1L TiS3 in contact with In(001) | ML-r2SCAN+rVV10 with HSE06 band edges (remark: this method failed a lab check) | electron barrier 0.19 eV
1L SnS2 in contact with NbSe2 | ML-r2SCAN+rVV10 with HSE06 band edges (remark: this method failed a lab check) | electron barrier 0.76 eV
1L SnO in contact with RuAl(110) | ML-r2SCAN+rVV10 with HSE06 band edges (remark: this method failed a lab check) | electron barrier 1.87 eV
1L WSSe (S side down) in contact with Ir(110) | ML-r2SCAN+rVV10 with HSE06 band edges (remark: this method failed a lab check) | electron barrier 0.78 eV
monolayer ZrSe2 on Re(0001) | ML-r2SCAN+rVV10 with HSE06 band edges (remark: this method failed a lab check) | electron barrier 0.30 eV
1L ZrS2 in contact with TiN(100) | ML-r2SCAN+rVV10 with HSE06 band edges (remark: this method failed a lab check) | electron barrier 0.28 eV
1L PbI2 in contact with NiAl(110) | ML-r2SCAN+rVV10 with HSE06 band edges (remark: this method failed a lab check) | electron barrier 0.47 eV
1L InSe in contact with Pb(100) | ML-r2SCAN+rVV10 with HSE06 band edges (remark: this method failed a lab check) | electron barrier 0.14 eV
monolayer PdSe2 on PdTe2 | ML-r2SCAN+rVV10 with HSE06 band edges (remark: this method failed a lab check) | electron barrier 1.00 eV
1L MoSSe (S side down) in contact with Mo(111) | ML-r2SCAN+rVV10 with HSE06 band edges (remark: this method failed a lab check) | electron barrier 0.70 eV
1L SnSe2 in contact with TaSe2 | ML-r2SCAN+rVV10 with HSE06 band edges (remark: this method failed a lab check) | electron barrier 0.52 eV
1L PdS2 in contact with NiSi2(111) | ML-r2SCAN+rVV10 with HSE06 band edges (remark: this method failed a lab check) | electron barrier 0.69 eV
monolayer PbI2 on Ir(111) | ML-r2SCAN+rVV10 with HSE06 band edges (remark: this method failed a lab check) | electron barrier 0.38 eV
1L TiS3 in contact with VSe2 | ML-r2SCAN+rVV10 with HSE06 band edges (remark: this method failed a lab check) | electron barrier 0.55 eV
1L antimonene in contact with Tl(0001) | ML-r2SCAN+rVV10 with HSE06 band edges (remark: this method failed a lab check) | electron barrier 0.55 eV
1L GeS in contact with graphite | ML-r2SCAN+rVV10 with HSE06 band edges (remark: this method failed a lab check) | electron barrier 1.55 eV
monolayer arsenene on Cd(10-10) | ML-r2SCAN+rVV10 with HSE06 band edges (remark: this method failed a lab check) | electron barrier 0.61 eV
1L Bi2Te3 in contact with Rh(111) | ML-r2SCAN+rVV10 with HSE06 band edges (remark: this method failed a lab check) | electron barrier -0.59 eV
1L SnO in contact with Sn(101) | ML-r2SCAN+rVV10 with HSE06 band edges (remark: this method failed a lab check) | electron barrier 1.80 eV
1L GeSe in contact with Os(0001) | ML-r2SCAN+rVV10 with HSE06 band edges (remark: this method failed a lab check) | electron barrier 0.86 eV
1L GaTe in contact with In(001) | ML-r2SCAN+rVV10 with HSE06 band edges (remark: this method failed a lab check) | electron barrier 0.51 eV
1L GeS in contact with Rh(110) | ML-r2SCAN+rVV10 with HSE06 band edges (remark: this method failed a lab check) | electron barrier 0.98 eV
1L WS2 in contact with Ni(111) | ML-r2SCAN+rVV10 with HSE06 band edges (remark: this method failed a lab check) | electron barrier 0.82 eV
1L α-In2Se3 (octahedral In down) in contact with Au(111) | ML-r2SCAN+rVV10 with HSE06 band edges (remark: this method failed a lab check) | electron barrier -0.43 eV
1L phosphorene in contact with AuAl2(111) | ML-r2SCAN+rVV10 with HSE06 band edges (remark: this method failed a lab check) | electron barrier 0.42 eV
1L WSSe (S side down) in contact with Ni(100) | ML-r2SCAN+rVV10 with HSE06 band edges (remark: this method failed a lab check) | electron barrier 0.70 eV
monolayer MoSe2 on Cu3Au(111) | ML-r2SCAN+rVV10 with HSE06 band edges (remark: this method failed a lab check) | electron barrier 0.63 eV
monolayer WSSe (Se side down) on graphite | ML-r2SCAN+rVV10 with HSE06 band edges (remark: this method failed a lab check) | electron barrier 1.21 eV
1L WSe2 in contact with Ti(10-10) | ML-r2SCAN+rVV10 with HSE06 band edges (remark: this method failed a lab check) | electron barrier 0.81 eV
monolayer HfSe2 on NiTe2 | ML-r2SCAN+rVV10 with HSE06 band edges (remark: this method failed a lab check) | electron barrier 0.25 eV
1L PtS2 in contact with Mg(0001) | ML-r2SCAN+rVV10 with HSE06 band edges (remark: this method failed a lab check) | electron barrier 1.24 eV
1L SnSe in contact with Ir(100) | ML-r2SCAN+rVV10 with HSE06 band edges (remark: this method failed a lab check) | electron barrier 0.59 eV